Estimated by a model fitted to DFT

Crystal, Functional, Remark, Work per unit area to separate the interface into two free surfaces [J/m²]
film of D8m V5Si3(110) on monoclinic MgV2O6(10-1), ML-r2SCAN+rVV10, this method failed a lab check: work of separation, 2.79
film of cubic Ta3Al2C(110) on L12 Ni3Si(110), ML-r2SCAN+rVV10, -, 5.39
film of cubic YMg(111) on delafossite PtCoO2(01-12), ML-r2SCAN+rVV10, -, 3.16
film of monoclinic LuNbO4(110) on cubic SrO(100), ML-r2SCAN+rVV10, -, 0.98
P6222 NbSi2(0001) on Pm-3m NdHg(111), ML-r2SCAN+rVV10, -, 2.49
film of hexagonal Ti(0001) on monoclinic TaAs2(10-1), ML-r2SCAN+rVV10, -, 3.94
film of trigonal SiO2(10-10) on monoclinic ZrS3(001), ML-r2SCAN+rVV10, -, 0.45
film of antiperovskite Ti3AlC(111) on tetragonal TaO2(101), ML-r2SCAN+rVV10, -, 3.72
P63/mmc Zr2InN(0001) on Fd-3m MgAl2O4(111), ML-r2SCAN+rVV10, this method failed a lab check: work of separation, 2.52
film of hexagonal TaB2(0001) on trigonal Ti3O(10-11), ML-r2SCAN+rVV10, -, 6.23
film of hexagonal Cr2AlC(10-10) on MAX-phase V2GaC(10-10), ML-r2SCAN+rVV10, -, 4.9
Pa-3 MgTe2(100) on P21/m TiS3(10-1), ML-r2SCAN+rVV10, -, 0.33